Estimates for ideal, clean interfaces

With ML-predicted r2SCAN+rVV10, we obtain for P63mc MoN(11-20) on Pm-3m Pd3Sn(111) a work of separation of 2.7 J/m².